Surrogate-model predictions

Compound	Symmetry	System	Functional	Result
corundum (Al<sub>2</sub>O<sub>3</sub>)	-	Li interstitial adjacent to Cl at the O position (Li<sub>i</sub>–Cl<sub>O</sub>)	estimated DFT-HSE06	complex binding energy (energy released on pairing) for Cl<sub>O</sub>[+1] + Li<sub>i</sub>[+1] → (Cl<sub>O</sub>–Li<sub>i</sub>)[+2] -0.19 eV
α-quartz SiO<sub>2</sub>	P3<sub>2</sub>21	C interstitial adjacent to Li at the Si position (C<sub>i</sub>–Li<sub>Si</sub>)	ML-estimated DFT-HSE06	complex binding energy (energy released on pairing) for neutral pair from neutral constituents 6.57 eV